{"compound": "tetragonal HfH2(112)/hexagonal KSnAs(10-10) Schottky contact", "method": "ML-r²SCAN+rVV10 with HSE06 band edges", "remark": "this method failed a lab check", "electron barrier [eV]": 0.70}
{"compound": "hexagonal Nb4AlC3(0001)/tetragonal CaWO4(001) Schottky contact", "method": "ML-r²SCAN+rVV10 with HSE06 band edges", "remark": "this method failed a lab check", "electron barrier [eV]": 0.89}
{"compound": "orthorhombic TaB(010)/cubic AlSb(100) Schottky contact, fit 2", "method": "ML-r²SCAN+rVV10 with HSE06 band edges", "remark": "this method failed a lab check", "electron barrier [eV]": 1.05}
{"compound": "Im-3m Mo(110) on R-3m SrCN2(01-12), fit 2", "method": "ML-r²SCAN+rVV10 with HSE06 band edges", "remark": "this method failed a lab check", "electron barrier [eV]": 1.38}
{"compound": "cubic YMg(110)/cubic InSb(110) Schottky contact", "method": "ML-r²SCAN+rVV10 with HSE06 band edges", "remark": "this method failed a lab check", "electron barrier [eV]": -0.27}
{"compound": "Fm-3m Al(100) on F-43m TiCoSb(110)", "method": "ML-r²SCAN+rVV10 with HSE06 band edges", "remark": "this method failed a lab check", "electron barrier [eV]": 0.44}
{"compound": "hexagonal AuSn(10-11)/trigonal CaMg2Bi2(0001) Schottky contact", "method": "ML-r²SCAN+rVV10 with HSE06 band edges", "remark": "this method failed a lab check", "electron barrier [eV]": 0.84}
{"compound": "cubic ZrRh3(100)/tetragonal AgAlSe2(101) Schottky contact", "method": "ML-r²SCAN+rVV10 with HSE06 band edges", "remark": "this method failed a lab check", "electron barrier [eV]": 0.89}
{"compound": "tetragonal Mo3B2(201)/cubic Na2Te(111) Schottky contact", "method": "ML-r²SCAN+rVV10 with HSE06 band edges", "remark": "this method failed a lab check", "electron barrier [eV]": 0.45}
{"compound": "cubic LiZn(111)/cubic BaO(100) Schottky contact", "method": "ML-r²SCAN+rVV10 with HSE06 band edges", "remark": "this method failed a lab check", "electron barrier [eV]": 0.46}
{"compound": "orthorhombic PtSi(101)/rhombohedral B6As(01-12) Schottky contact", "method": "ML-r²SCAN+rVV10 with HSE06 band edges", "remark": "this method failed a lab check", "electron barrier [eV]": 1.66}
{"compound": "tetragonal ZrAl3(001)/tetragonal Sr2TiO4(001) Schottky contact", "method": "ML-r²SCAN+rVV10 with HSE06 band edges", "remark": "this method failed a lab check", "electron barrier [eV]": -0.04}
{"compound": "tetragonal CoGa3(001)/hexagonal MoTe2(0001) Schottky contact", "method": "ML-r²SCAN+rVV10 with HSE06 band edges", "remark": "this method failed a lab check", "electron barrier [eV]": 0.40}
{"compound": "tetragonal Sn(110)/monoclinic Y2GeO5(10-1) Schottky contact", "method": "ML-r²SCAN+rVV10 with HSE06 band edges", "remark": "this method failed a lab check", "electron barrier [eV]": 1.82}
{"compound": "cubic CoGa(111)/cubic K2Te(111) Schottky contact", "method": "ML-r²SCAN+rVV10 with HSE06 band edges", "remark": "this method failed a lab check", "electron barrier [eV]": 0.39}
{"compound": "orthorhombic W2C(010)/cubic Gd2Sn2O7(110) Schottky contact", "method": "ML-r²SCAN+rVV10 with HSE06 band edges", "remark": "this method failed a lab check; 4f levels left out", "electron barrier [eV]": 0.96}
{"compound": "Pmmn Cu3Sn(001) on R-3m RbLaS2(0001)", "method": "ML-r²SCAN+rVV10 with HSE06 band edges", "remark": "this method failed a lab check", "electron barrier [eV]": 3.10}
{"compound": "tetragonal CuAl2(101)/hexagonal CdBr2(0001) [4H polytype] Schottky contact", "method": "ML-r²SCAN+rVV10 with HSE06 band edges", "remark": "this method failed a lab check", "electron barrier [eV]": 0.34}
{"compound": "tetragonal In(101)/tetragonal InGaP2(100) [zincblende (110)] Schottky contact", "method": "ML-r²SCAN+rVV10 with HSE06 band edges", "remark": "this method failed a lab check", "electron barrier [eV]": 1.01}
{"compound": "hexagonal Cr2AlC(0001)/tetragonal AlInAs2(100) [zincblende (110)] Schottky contact", "method": "ML-r²SCAN+rVV10 with HSE06 band edges", "remark": "this method failed a lab check", "electron barrier [eV]": 0.33}
{"compound": "Pm-3m YPt3(111) on P63/mmc Sc2O2S(0001)", "method": "ML-r²SCAN+rVV10 with HSE06 band edges", "remark": "this method failed a lab check", "electron barrier [eV]": 1.27}
{"compound": "cubic Pd(111)/orthorhombic PtO2(100) Schottky contact", "method": "ML-r²SCAN+rVV10 with HSE06 band edges", "remark": "this method failed a lab check", "electron barrier [eV]": 0.97}
{"compound": "Cmcm YGe(010) on P-4m2 CdZnTe2(001) [zincblende (100)]", "method": "ML-r²SCAN+rVV10 with HSE06 band edges", "remark": "this method failed a lab check", "electron barrier [eV]": 0.47}
{"compound": "cubic InTe(110)/cubic CaS(100) Schottky contact, fit 2", "method": "ML-r²SCAN+rVV10 with HSE06 band edges", "remark": "this method failed a lab check", "electron barrier [eV]": 1.74}
{"compound": "orthorhombic V2C(010)/tetragonal Ca4Bi2O(001) Schottky contact", "method": "ML-r²SCAN+rVV10 with HSE06 band edges", "remark": "this method failed a lab check", "electron barrier [eV]": 0.50}
{"compound": "hexagonal PtSb(10-10)/hexagonal CdS(11-20) Schottky contact, fit 2", "method": "ML-r²SCAN+rVV10 with HSE06 band edges", "remark": "this method failed a lab check", "electron barrier [eV]": 0.51}
{"compound": "orthorhombic Ni2Si(001)/triclinic In4Sn3O12(001) Schottky contact, fit 2", "method": "ML-r²SCAN+rVV10 with HSE06 band edges", "remark": "this method failed a lab check", "electron barrier [eV]": -0.41}
{"compound": "tetragonal NbAs(001)/tetragonal HgCdTe2(100) [zincblende (110)] Schottky contact", "method": "ML-r²SCAN+rVV10 with HSE06 band edges", "remark": "this method failed a lab check", "electron barrier [eV]": -0.32}
{"compound": "hexagonal Ho(10-10)/hexagonal K3As(10-10) Schottky contact", "method": "ML-r²SCAN+rVV10 with HSE06 band edges", "remark": "this method failed a lab check; 4f levels left out", "electron barrier [eV]": -0.30}
{"compound": "I41md NbP(101) on I-42d CuGaTe2(110)", "method": "ML-r²SCAN+rVV10 with HSE06 band edges", "remark": "this method failed a lab check", "electron barrier [eV]": 0.66}
{"compound": "hexagonal Ru(0001)/orthorhombic SrCaSn(001) Schottky contact", "method": "ML-r²SCAN+rVV10 with HSE06 band edges", "remark": "this method failed a lab check", "electron barrier [eV]": 0.37}
{"compound": "trigonal Ta2N(10-10)/hexagonal CdS(10-10) Schottky contact", "method": "ML-r²SCAN+rVV10 with HSE06 band edges", "remark": "this method failed a lab check", "electron barrier [eV]": 0.11}